Machine-learning estimates, not calculations

compound & functional & remark & result \\
\hline
Fd$\bar{3}$m YPt$_2$(110)/P$\bar{4}$2$_1$c Pd$_4$S(100) interface & estimated r²SCAN+rVV10 & - & work of separation (WoS) 3.18 J/m² \\
P6$_3$/mcm Ta$_5$N$_6$(0001)/Fm$\bar{3}$m Pb(100) interface & estimated r²SCAN+rVV10 & - & work of separation (WoS) 1.95 J/m² \\
Pa$\bar{3}$ RuTe$_2$(110)/Pnma BaCeO$_3$(001) interface & estimated r²SCAN+rVV10 & - & work of separation (WoS) 0.87 J/m² \\
P$\bar{3}$m1 TiSe$_2$(0001)/P6/mmm ScB$_2$(10$\bar{1}$1) interface & estimated r²SCAN+rVV10 & - & work of separation (WoS) 1.17 J/m² \\
I$\bar{4}$ Ni$_3$P(100)/Fm$\bar{3}$m Au(110) interface & estimated r²SCAN+rVV10 & - & work of separation (WoS) 2.65 J/m² \\
Fm$\bar{3}$m CoSi$_2$(110)/Cmc2$_1$ SrBi$_2$Ta$_2$O$_9$(100) interface & estimated r²SCAN+rVV10 & this method failed a lab check: work of separation & work of separation (WoS) 1.97 J/m² \\
Fd$\bar{3}$m C(110)/Pmc2$_1$ AlGaN$_2$(100) [wurtzite (11-20)] interface & estimated r²SCAN+rVV10 & - & work of separation (WoS) 2.49 J/m² \\
Pm$\bar{3}$m YZn(110)/C2/m TaSb$_2$(001) interface & estimated r²SCAN+rVV10 & - & work of separation (WoS) 2.53 J/m² \\
Pm$\bar{3}$m TbMg(111)/Fm$\bar{3}$m Rh$_2$P(111) interface & estimated r²SCAN+rVV10 & - & work of separation (WoS) 3.18 J/m² \\
C2/m Ta$_2$Te$_3$(20$\bar{1}$)/Im$\bar{3}$m Li(100) interface & estimated r²SCAN+rVV10 & - & work of separation (WoS) 1.32 J/m² \\
I4/mmm WSi$_2$(001)/P6$_3$mc CdSe(11$\bar{2}$0) interface & estimated r²SCAN+rVV10 & this method failed a lab check: work of separation & work of separation (WoS) 1.05 J/m² \\
Pm$\bar{3}$m YAg(110)/R$\bar{3}$ Mo$_3$Te$_4$(10$\bar{1}$1) interface & estimated r²SCAN+rVV10 & - & work of separation (WoS) 1.84 J/m² \\
P6/mmm TaB$_2$(10$\bar{1}$1)/R3m CsGeI$_3$(11$\bar{2}$0) interface & estimated r²SCAN+rVV10 & this method failed a lab check: work of separation & work of separation (WoS) 0.43 J/m² \\
Pm$\bar{3}$m ScRh$_3$(100)/Im$\bar{3}$m Li(100) interface & estimated r²SCAN+rVV10 & - & work of separation (WoS) 3.03 J/m² \\
P$\bar{3}$m1 La$_2$O$_3$(0001)/Cmcm DyCl$_3$(021) interface & estimated r²SCAN+rVV10 & - & work of separation (WoS) 0.47 J/m² \\
Pm-3m ThRh3(110) on Pm-3m PrMg(100) & estimated r²SCAN+rVV10 & - & work of separation (WoS) 4.12 J/m² \\
P63/mmc LaSeF(10-10) on Pca21 PtGeSe(100) & estimated r²SCAN+rVV10 & - & work of separation (WoS) 0.55 J/m² \\
Cmcm CrB(010)/Pbam PbZrO$_3$(011) interface & estimated r²SCAN+rVV10 & this method failed a lab check: work of separation & work of separation (WoS) 1.67 J/m² \\
Fm$\bar{3}$m Cu(100)/Cmcm La$_3$TaO$_7$(100) interface & estimated r²SCAN+rVV10 & this method failed a lab check: work of separation & work of separation (WoS) 0.81 J/m² \\
Cmcm HfGe$_2$(010)/Pmmn TaNi$_3$(001) interface & estimated r²SCAN+rVV10 & - & work of separation (WoS) 3.78 J/m² \\
I4/mmm Sr$_4$P$_2$O(001)/P3$_1$21 GaPO$_4$(10$\bar{1}$2) interface & estimated r²SCAN+rVV10 & - & work of separation (WoS) 1.71 J/m² \\
Fm$\bar{3}$m TaC(100)/R$\bar{3}$m Bi$_3$Se$_4$(0001) interface & estimated r²SCAN+rVV10 & - & work of separation (WoS) 1.27 J/m² \\
Fm-3m PbF2(110) on I4/mmm Cs2HgO2(001) & estimated r²SCAN+rVV10 & - & work of separation (WoS) 0.24 J/m² \\
Pnma PtSi(011) on C2/m TaSb2(20-1) & estimated r²SCAN+rVV10 & - & work of separation (WoS) 1.56 J/m² \\
CoAl(110) on BaF2(111) (fluorite structure) & estimated r²SCAN+rVV10 & this method failed a lab check: a work of adhesion's change between two substrates & interfacial cleavage energy 0.56 J/m² \\
P6$_3$/mmc Lu(10$\bar{1}$0)/I$\bar{4}$2m Cu$_2$WS$_4$(001) interface & estimated r²SCAN+rVV10 & this method failed a lab check: work of separation & work of separation (WoS) 2.3 J/m² \\
P6$_3$/mmc C(0001)/P6$_3$/mcm Y$_5$Si$_3$(0001) interface & estimated r²SCAN+rVV10 & - & work of separation (WoS) 0.99 J/m² \\
Fm$\bar{3}$m LaTe(100)/P6$_3$/mmc Ti$_2$GaC(0001) interface & estimated r²SCAN+rVV10 & - & work of separation (WoS) 2.02 J/m² \\
Cmcm TiSi2(001) on P63/mmc Os(10-11) & estimated r²SCAN+rVV10 & - & work of separation (WoS) 4.97 J/m² \\
Cmcm Ca$_3$VN$_3$(010)/R$\bar{3}$c TeO$_3$(0001) interface & estimated r²SCAN+rVV10 & - & work of separation (WoS) 3.78 J/m² \\
Fm$\bar{3}$m TaN(100)/Pnnm CaBr$_2$(010) interface & estimated r²SCAN+rVV10 & this method failed a lab check: work of separation & work of separation (WoS) 0.39 J/m² \\
I4/mmm Pa(110)/P2$_1$/c LaVO$_4$(010) interface & estimated r²SCAN+rVV10 & this method failed a lab check: work of separation & work of separation (WoS) 2.4 J/m² \\